Machine-learning estimates for real and hypothetical materials:

Compound  Symmetry  Functional  Result
Sr4ZnSn8  Fmmm, orthorhombic  ML-DFT (r2SCAN)  ΔHf -0.45 eV atom⁻¹
Nb2Ru3Sn2  R3m, rhombohedral  ML-DFT (r2SCAN)  predicted Eg 0.32 eV